Surrogate-model predictions for possibly hypothetical materials

When magnesium hafnium nitride (MgHfN2) (P3m1) is calculated with ML-r²SCAN and r²SCAN+rVV10, the electronic permittivity is 6.18.

We ran ML-r²SCAN with HSE06 band edges on ScCu2Ga on AlAs(001) (remark: this method failed a lab check) and found that its electron barrier is 0.51 eV.

We ran ML-r²SCAN+rVV10 on the (010) surface of Ca1 Cs6 Ge1 S6 Te4 (P-1) and found that its ionization energy is 3.66 eV.

We ran ML-r²SCAN+rVV10 on the (10-14) surface of intermetallic Ni5Ti2 (R-3m) and found that its work function is 4.23 eV.